Surrogate-model predictions

Al2O3 (R-3c), vacancy-assisted C on Al sites (with V_Al) carrying total charge -2, corundum by surrogate r2SCAN -> migration enthalpy 2.49 eV